Estimates from a network trained on simulations for materials that may not exist

[ML-r2SCAN with HSE06 band edges] tetragonal ordered SrHf1.5Zr0.5O5 (P4/ncc, tetragonal), Li_Sr, in the growth limit that most favours this defect (remark: further charges may be stable): formation energy with Fermi level in mid gap = 0.3 eV
[ML-r2SCAN with HSE06 band edges] rhombohedral magnesium metagermanate (MgGeO3) (R-3, rhombohedral), N_O, in the growth limit that most favours this defect (remark: further charges may be stable): formation energy with Fermi level in mid gap = 3.1 eV
[ML-r2SCAN with HSE06 band edges] cubic Pb2Sc2O7 (Fd-3m, cubic), O_i, in the growth limit that most favours this defect (remark: further charges may be stable): formation energy with Fermi level in mid gap = 2.0 eV
[an ML model of the study of a defect (r2SCAN+rVV10, against HSE06's band edges)] monoclinic vanadium(V) oxide (V2O5) (P21/m, monoclinic), Sn_V (remark: further charges may be stable): defect's formation energy in mid-gap, under the growth that favours it = 2.3 eV